Q: What does ML-r²SCAN+rVV10 with HSE06 band edges give for a Sc self-interstitial in gold scandium sulfide (AuScS$_2$) (No. 62) (in the growth that favours it most) (remark: further charges may be stable)?
A: The ΔH$_f$ (E$_F$ = E$_{VBM}$ + E$_g$/2) is 3.2 eV.